Estimates, from a fitted model

Each compound, then its ML-estimated incompressibility [GPa]
NiKS3 | 24.9
Zn0.94Fe0.06Se | 63
Ta2K2Se6 | 28.4
Sn0.98Ti0.02Se | 33.5
KSrF3 | 43.7
Ba0.92Ni4Sb3.74Sn8.26 | 81
CeCu2Al2 | 88
YbO2 | 177
P42/mnm Zr0.44Ni2Au2.56 | 174
BO2 | 15.8
AsMnO3 | 81
In2Sr3F12 (#127) | 65
Y2Ti0.935H0.1Cl1.9O4.408 | 84
ZnCd2In2Lu4Se12 | 54
WZnS4 | 23.7
PbDyIO2 | 49.6